Estimates from a network trained on simulations for known or invented materials.

- monoclinic lead fluoride sulfate (Pb₂(SO₄)F₂) in C2/c, nitrogen substitutional on oxygen (NO): ML-r2SCAN with HSE06 band edges (remark: further charges may be stable) transition level ε(0/−) measured from the VBM 1.3 eV
- monoclinic silicon diselenide (SiSe₂) in P2₁/c, arsenic substitutional on silicon (AsSi): ML-DD-RSH-CAM (remark: further charges may be stable) transition level ε(0/−) measured from the VBM 2.2 eV
- P in P-1, Ge on P's site: ML-HSE06 hybrid DFT (remark: further charges may be stable) transition level ε(0/−) measured from the VBM 1.1 eV
- Sr2Ge3O8 in C2/m, interstitial O: ML-r2SCAN with HSE06 band edges (remark: further charges may be stable) transition level ε(0/−) measured from the VBM 3.0 eV
- orthorhombic germanium selenide (GeSe) in Pnma, selenium vacancy (VSe): ML-HSE06 hybrid DFT (remark: further charges may be stable) transition level ε(0/−) measured from the VBM 0.9 eV
- hexagonal rubidium cadmium bromide (RbCdBr₃) in P6₃/mmc, interstitial bromine (Brᵢ): ML-r2SCAN+rVV10 with HSE06 band edges (remark: further charges may be stable) transition level ε(0/−) measured from the VBM 1.6 eV
- tetragonal CdIn₂GeAs₄ in I4̄2m, iron substitutional on cadmium (FeCd): ML-HSE06 hybrid DFT (remark: further charges may be stable) transition level ε(0/−) measured from the VBM 0.8 eV
- rhombohedral indium monotelluride (InTe) in R3̄m, antimony substitutional on tellurium (SbTe): ML-r2SCAN+rVV10 with HSE06 band edges (remark: further charges may be stable) transition level ε(0/−) measured from the VBM 0.0 eV
- Tb3CuSiSe7 in P63, As on Se's site: ML-r2SCAN with HSE06 band edges (remark: further charges may be stable; 4f levels left out) transition level ε(0/−) measured from the VBM 0.6 eV
- monoclinic boron oxide (B₂O₃) in C2/m, nitrogen substitutional on oxygen (NO): ML-HSE06 hybrid DFT (remark: further charges may be stable) transition level ε(0/−) measured from the VBM 3.4 eV
- Cu2ZnSiS4 in I-42m, N on S's site: ML-r2SCAN with HSE06 band edges (remark: further charges may be stable) transition level ε(0/−) measured from the VBM 0.8 eV
- cubic ordered Hg₀.₇₅Zn₀.₂₅S in P4̄3m, sulfur antisite on the zinc site (SZn): ML-r2SCAN with HSE06 band edges (remark: further charges may be stable) transition level ε(0/−) measured from the VBM 1.1 eV
- CuN4H12I4 in C2/m, O on I's site: ML-r2SCAN with HSE06 band edges (remark: further charges may be stable) transition level ε(0/−) measured from the VBM 0.9 eV
- cubic Ge(SeO₃)₂ in Pa3̄, cobalt substitutional on germanium (CoGe): ML-r2SCAN with HSE06 band edges (remark: further charges may be stable) transition level ε(0/−) measured from the VBM 2.3 eV
- tetragonal Sr₂CaBN₃ in P4/mmm, carbon substitutional on nitrogen (CN): ML-HSE06 hybrid DFT (remark: further charges may be stable) transition level ε(0/−) measured from the VBM 0.2 eV
- triclinic BaSi₇P₁₀ in P1, hydrogen interstitial (Hᵢ): ML-HSE06 hybrid DFT (remark: further charges may be stable) transition level ε(0/−) measured from the VBM 1.4 eV
- orthorhombic ordered BaSc₀.₂₅Al₁.₇₅N₂O in P2₁2₁2₁, magnesium substitutional on barium (MgBa): ML-r2SCAN with HSE06 band edges (remark: further charges may be stable) transition level ε(0/−) measured from the VBM 3.6 eV
- hexagonal YCuO₂ in P6₃/mmc, hydrogen interstitial (Hᵢ): ML-r2SCAN with HSE06 band edges (remark: further charges may be stable) transition level ε(0/−) measured from the VBM 2.1 eV
- monoclinic Si₂Se₃O in Cm, fluorine substitutional on selenium (FSe): ML-r2SCAN+rVV10 with HSE06 band edges (remark: further charges may be stable) transition level ε(0/−) measured from the VBM 2.3 eV
- tetragonal Li₈N₂Se in I4₁md, niobium substitutional on nitrogen (NbN): ML-r2SCAN with HSE06 band edges (remark: further charges may be stable) transition level ε(0/−) measured from the VBM 2.7 eV
- tetragonal InBS₂ in I4̄2d, indium vacancy (VIn): ML-r2SCAN with HSE06 band edges (remark: further charges may be stable) transition level ε(0/−) measured from the VBM 0.2 eV
- LaCuOS in P4/nmm, Mg on La's site: ML-HSE06 hybrid DFT (remark: further charges may be stable) transition level ε(0/−) measured from the VBM 0.0 eV
- trigonal CaZnS₂ in P3m1, calcium antisite on the sulfur site (CaS): ML-HSE06 hybrid DFT (remark: further charges may be stable) transition level ε(0/−) measured from the VBM 2.9 eV
- Ca2(SO4)2·H2O in C2, V on H's site: ML-r2SCAN with HSE06 band edges (remark: further charges may be stable) transition level ε(0/−) measured from the VBM 6.0 eV
- Ag3PSe4 in Pmn21, La on Se's site: ML-r2SCAN with HSE06 band edges (remark: further charges may be stable) transition level ε(0/−) measured from the VBM 1.0 eV
- tetragonal ordered Mg₀.₂₅Zn₀.₇₅S in I4̄2m, fluorine substitutional on sulfur (FS): ML-r2SCAN with HSE06 band edges (remark: further charges may be stable) transition level ε(0/−) measured from the VBM 2.9 eV
- tetragonal SrCa₃TiN₄ in I4₁/a, lithium substitutional on strontium (LiSr): ML-DD-RSH-CAM (remark: further charges may be stable) transition level ε(0/−) measured from the VBM 0.8 eV
- PbCl2-type strontium fluoride, sulfur substitutional on fluorine (SF): ML-DD-RSH-CAM (remark: further charges may be stable) transition level ε(0/−) measured from the VBM 6.9 eV
- PtP2 in Pa-3, O on P's site: ML-DD-RSH-CAM (remark: further charges may be stable) transition level ε(0/−) measured from the VBM 1.1 eV
- kappa-alumina, vanadium substitutional on aluminum: ML-HSE06 hybrid DFT (remark: further charges may be stable) transition level ε(0/−) measured from the VBM 5.0 eV
- rhombohedral SnCa₇Te₈ in R3m, palladium substitutional on tin (PdSn): ML-r2SCAN+rVV10 with HSE06 band edges (remark: further charges may be stable) transition level ε(0/−) measured from the VBM 0.5 eV
- cubic Y₂CSe in P4₃32, selenium vacancy (VSe): ML-HSE06 hybrid DFT (remark: further charges may be stable) transition level ε(0/−) measured from the VBM 1.2 eV